## Si42N36C17Fe5 glass (2.613 g/cm3)
ML-r2SCAN with HSE06's shift results
remark: a learned potential made the glass; this method failed a lab check
refractive index at 633 nm: 2.405

## BaO-SiO2 glass (molar ratio 85:15)
ML-r2SCAN with HSE06's shift results
remark: a learned potential made the glass; this method failed a lab check
refractive index at 633 nm: 1.920

## amorphous In72Si17Zn11 oxide
ML-r2SCAN with HSE06's shift results
remark: a learned potential made the glass; this method failed a lab check
refractive index at 633 nm: 1.997

## Al0.62La0.28Si0.1O1.21N0.23 glass
ML-r2SCAN with HSE06's shift results
remark: a learned potential made the glass; this method failed a lab check
refractive index at 633 nm: 1.864